Machine-learning estimates.

We ran ML-r2SCAN+rVV10 with HSE06 band edges on a Sm dopant on an Ag site in hexagonal BaAgSb [P6_3/mmc] (remark: further charges may be stable; 4f levels left out) and found that its (+1/0) level relative to the valence band maximum is 0.41 eV. We ran ML-hybrid DFT (HSE06) on Rb2I2SnBr4 [I4/mmm, tetragonal] and found that its predicted bandgap is 1.56 eV.